# Predictions of a model fitted to DFT (not first-principles results)

Re6YbSi2B2 (space group P4/mmm) by ML-r²SCAN -> compression modulus 264 GPa
Ni4Ir5Pt6Rh9 (space group P4/mmm) by ML-r²SCAN -> compression modulus 281 GPa
Zn9MgCa2 (space group R-3m) by ML-r²SCAN -> compression modulus 66 GPa
Cd3Sc2Si (space group Fmmm) by ML-r²SCAN -> compression modulus 76 GPa
Au6Cu4Pd6B (space group Im-3m) by ML-r²SCAN -> compression modulus 168 GPa
As7PS12 (space group P3) by ML-r²SCAN+rVV10 -> compression modulus 16 GPa
Pb4BaSe5 (space group I4/mmm) by ML-r²SCAN+rVV10 -> compression modulus 51 GPa
Cu6Ga3Mn4O18 (space group Pnna) by ML-r²SCAN+U -> compression modulus 182 GPa
AgAuZn14 (space group Amm2) by ML-r²SCAN -> compression modulus 97 GPa
Al3Au4Zr (space group R-3m) by ML-r²SCAN -> compression modulus 137 GPa
Lu7YGe8 (space group P2/m) by ML-r²SCAN -> compression modulus 85 GPa
Fe5Al3O12 (space group Ia-3d) by ML-r²SCAN+U -> compression modulus 182 GPa
Tc2V2TeSe7 (space group Pmc21) by ML-r²SCAN+rVV10 -> compression modulus 44 GPa
Ir6Ge (space group P4/mmm) by ML-r²SCAN -> compression modulus 324 GPa
RhCo(PN)6·4H2O (space group Cmcm) by ML-r²SCAN+rVV10 -> compression modulus 46 GPa
CaSr3NaSi2 (space group Pmmm) by ML-r²SCAN -> compression modulus 27 GPa
Sr2MnO3F (space group P4/nmm) by ML-r²SCAN+U -> compression modulus 110 GPa
GaMnRbF6 (space group Ccce) by ML-r²SCAN -> compression modulus 54 GPa
Zn9Ru2Ca3 (space group Immm) by ML-r²SCAN -> compression modulus 73 GPa
V12KN6O6 (space group P-31m) by ML-r²SCAN -> compression modulus 145 GPa
Bi2TeSe2 (space group P-3c1) by ML-r²SCAN+D4 -> compression modulus 28 GPa
Al6B3Mo3As (space group P63/mmc) by ML-GGA-PBEsol -> compression modulus 161 GPa
Ga4Pd2CaSr (space group Fm-3m) by ML-r²SCAN -> compression modulus 65 GPa
Ti3Se (space group I-4) by ML-r²SCAN -> compression modulus 134 GPa